FrVSeF3 (Pbam) / ML-r²SCAN+U / maximum phonon gap 97 1/cm
Bi3 Dy1 O6 (No. 12), oxygen-site vacancy, in the growth that favours it most / ML-r²SCAN with HSE06 band edges (remark: further charges may be stable) / formation energy in the +1 charge state with the Fermi level at the valence band maximum -0.48 eV
C3 S1 Zr4 (No. 194) / ML-r²SCAN / Re(ε) at 633 nm 0.4
Cu2 Mn3 Rh1 (No. 65) / ML-r²SCAN / product of resistivity and mean free path 17.8 ×10⁻¹⁶ Ω m²